SrBe2N2 (I4/mcm), C on N's site, in the growth that favours it most by ML-r2SCAN with HSE06 band edges (remark: further charges may be stable) -> defect formation enthalpy with the Fermi energy at midgap 1.7 eV
olivine-type YbNaGeO$_4$, O$_{\mathrm{i}}$ defect, in the growth that favours it most by ML-r2SCAN with HSE06 band edges (remark: further charges may be stable) -> defect formation enthalpy with the Fermi energy at midgap 2.4 eV
Al$_2$BeSiP$_4$ (I-4, tetragonal), Fe$_{\mathrm{Al}}$ defect, in the growth that favours it most by ML-r2SCAN+rVV10 with HSE06 band edges (remark: further charges may be stable) -> defect formation enthalpy with the Fermi energy at midgap 1.5 eV
TiO$_2$ (Pbca, orthorhombic), F$_{\mathrm{i}}$ defect by an ML model of the study of a defect (r2SCAN, against HSE06's band edges) (remark: further charges may be stable) -> mid-gap defect formation energy in the most favourable chemical-potential limit 2.7 eV
HgCu$_2$SiTe$_3$S (Cm, monoclinic), Ni$_{\mathrm{Cu}}$ defect, in the growth that favours it most by ML-r2SCAN+rVV10 with HSE06 band edges (remark: further charges may be stable) -> defect formation enthalpy with the Fermi energy at midgap 1.0 eV
double perovskite WMgCa$_2$O$_6$, Ni$_{\mathrm{Mg}}$ defect, in the growth that favours it most by ML-r2SCAN with HSE06 band edges (remark: further charges may be stable) -> defect formation enthalpy with the Fermi energy at midgap -0.2 eV
HgCu$_2$GeSeS$_3$ (Cm, monoclinic), Be$_{\mathrm{i}}$ defect, in the growth that favours it most by ML-r2SCAN with HSE06 band edges (remark: further charges may be stable) -> defect formation enthalpy with the Fermi energy at midgap 2.2 eV
KCuZnTiS4 (Ama2), Ge on S's site by an ML model of the study of a defect (r2SCAN, against HSE06's band edges, with one trapped carrier's self-interaction removed) (remark: further charges may be stable) -> mid-gap defect formation energy in the most favourable chemical-potential limit 2.8 eV
NbBiO$_4$ (Pnna, orthorhombic), Ge$_{\mathrm{Bi}}$ defect by an ML model of the study of a defect (r2SCAN, against HSE06's band edges) (remark: further charges may be stable) -> mid-gap defect formation energy in the most favourable chemical-potential limit 1.5 eV
TaHf$_2$MnN$_5$ (P2$_1$2$_1$2$_1$, orthorhombic), V$_{\mathrm{Mn}}$ defect, in the growth that favours it most by ML-r2SCAN with HSE06 band edges (remark: further charges may be stable) -> defect formation enthalpy with the Fermi energy at midgap 1.3 eV
SrLa2C6 (P21), C vacancy, in the growth that favours it most by ML-r2SCAN with HSE06 band edges (remark: further charges may be stable) -> defect formation enthalpy with the Fermi energy at midgap 0.4 eV
ordered Mg$_{0.25}$Hg$_{0.25}$Zn$_{0.5}$Se (I-42m, tetragonal), Al$_{\mathrm{Zn}}$ defect, in the growth that favours it most by ML-r2SCAN+rVV10 with HSE06 band edges (remark: further charges may be stable) -> defect formation enthalpy with the Fermi energy at midgap -0.1 eV
Ir$_3$Ta$_2$MgSb$_3$ (Cc, monoclinic), Zn$_{\mathrm{Sb}}$ defect, in the growth that favours it most by ML-r2SCAN with HSE06 band edges (remark: further charges may be stable) -> defect formation enthalpy with the Fermi energy at midgap 1.6 eV
NbInO$_4$ (P2/c, monoclinic), Nb$_{\mathrm{In}}$ defect, in the growth that favours it most by ML-r2SCAN with HSE06 band edges (remark: further charges may be stable) -> defect formation enthalpy with the Fermi energy at midgap -1.8 eV
Zn3TeS2 (Cc), interstitial S, in the growth that favours it most by ML-r2SCAN+rVV10 with HSE06 band edges (remark: further charges may be stable) -> defect formation enthalpy with the Fermi energy at midgap 2.8 eV
AlPO4 (C2/m), Al vacancy, in the growth that favours it most by ML-r2SCAN with HSE06 band edges (remark: further charges may be stable) -> defect formation enthalpy with the Fermi energy at midgap 1.1 eV
MgAl2O4 (R3m), H on O's site by an ML model of the study of a defect (r2SCAN, against HSE06's band edges) (remark: further charges may be stable) -> mid-gap defect formation energy in the most favourable chemical-potential limit 1.1 eV
MgEr$_2$S$_4$ (Fd-3m, cubic), H$_{\mathrm{i}}$ defect by an ML model of the study of a defect (r2SCAN+rVV10, against HSE06's band edges) (remark: further charges may be stable) -> mid-gap defect formation energy in the most favourable chemical-potential limit 1.4 eV
TiGeTe$_6$ (C2/m, monoclinic), Bi$_{\mathrm{Te}}$ defect, in the growth that favours it most by ML-r2SCAN+rVV10 with HSE06 band edges (remark: further charges may be stable) -> defect formation enthalpy with the Fermi energy at midgap 0.5 eV
BeGeAsP (I2$_1$2$_1$2$_1$, orthorhombic), V$_{\mathrm{P}}$ defect, in the growth that favours it most by ML-r2SCAN with HSE06 band edges (remark: further charges may be stable) -> defect formation enthalpy with the Fermi energy at midgap 2.0 eV
Cu7O3 (Cmce), O on Cu's site, in the growth that favours it most by ML-r2SCAN with HSE06 band edges (remark: further charges may be stable) -> defect formation enthalpy with the Fermi energy at midgap 2.1 eV
K4BaSi3O9 (Ama2), interstitial H, in the growth that favours it most by ML-r2SCAN with HSE06 band edges (remark: further charges may be stable) -> defect formation enthalpy with the Fermi energy at midgap 1.1 eV
TaGaO$_4$ (P2/c, monoclinic), Hf$_{\mathrm{Ta}}$ defect, in the growth that favours it most by ML-r2SCAN with HSE06 band edges (remark: further charges may be stable) -> defect formation enthalpy with the Fermi energy at midgap 0.3 eV
TlCsGeTe4 (I-4), Tl on Cs's site, in the growth that favours it most by ML-r2SCAN+rVV10 with HSE06 band edges (remark: further charges may be stable) -> defect formation enthalpy with the Fermi energy at midgap 0.7 eV
NbLuO$_4$ (P2/c, monoclinic), H$_{\mathrm{i}}$ defect, in the growth that favours it most by ML-r2SCAN with HSE06 band edges (remark: further charges may be stable) -> defect formation enthalpy with the Fermi energy at midgap 0.6 eV
SrCa2P2 (P-3m1), La on Ca's site, in the growth that favours it most by ML-r2SCAN+rVV10 with HSE06 band edges (remark: further charges may be stable) -> defect formation enthalpy with the Fermi energy at midgap 0.1 eV
TiPbO$_3$ (I4/m, tetragonal), S$_{\mathrm{O}}$ defect, in the growth that favours it most by ML-r2SCAN with HSE06 band edges (remark: further charges may be stable) -> defect formation enthalpy with the Fermi energy at midgap 1.4 eV
Hf$_2$Ca$_7$SiB$_6$O$_{22}$ (P2$_1$/m, monoclinic), V$_{\mathrm{Hf}}$ defect, in the growth that favours it most by ML-r2SCAN with HSE06 band edges (remark: further charges may be stable) -> defect formation enthalpy with the Fermi energy at midgap 1.6 eV
C14H9BrN4O (C2/m), H on Br's site, in the growth that favours it most by ML-r2SCAN with HSE06 band edges (remark: further charges may be stable) -> defect formation enthalpy with the Fermi energy at midgap 1.2 eV
ordered Mg$_{0.5}$Cd$_{0.5}$SnAs$_2$ (I-4, tetragonal), V$_{\mathrm{Cd}}$ defect, in the growth that favours it most by ML-r2SCAN+rVV10 with HSE06 band edges (remark: further charges may be stable) -> defect formation enthalpy with the Fermi energy at midgap 2.0 eV
Ti2SnO6 (Pca21), Sn vacancy, in the growth that favours it most by ML-r2SCAN with HSE06 band edges (remark: further charges may be stable) -> defect formation enthalpy with the Fermi energy at midgap 4.0 eV
HfO$_2$ (P2$_1$/c, monoclinic), Cu$_{\mathrm{Hf}}$ defect, in the growth that favours it most by ML-r2SCAN with HSE06 band edges (remark: further charges may be stable) -> defect formation enthalpy with the Fermi energy at midgap 1.0 eV